Task: estimate the ML-r²SCAN+rVV10 with HSE06 band edges result for single-layer SnO contacted by Re(0001) (remark: this method failed a lab check).
Answer: electron barrier 1.59 eV